# Learned estimates of DFT results for known or invented materials

ML-r2SCAN+rVV10 run on Ta2N(0001)/MgO(100), lattice match 2 (remark: this method failed a lab check) finished: work of separation = 1.1 J m⁻²
an ML model of a learned potential run on amorphous Sb77Sc16Y7 oxide finished: mass per unit volume = 4.4 g/cc
ML-r2SCAN run on Pt2CuZn3 [P-3m1, trigonal] finished: ωp = 7.0 eV
ML-r2SCAN+rVV10 run on (103) YTi2V2 surface [I4/mmm, tetragonal] finished: work function = 3.6 eV